Calculated results with some random noise added

approximate HSE06 run on monoclinic HfO2, La_Hf-Zr_Hf pair finished: complex binding energy, La_Hf(-1) + Zr_Hf(0) → La_Hf–Zr_Hf(-1) = 0.05 eV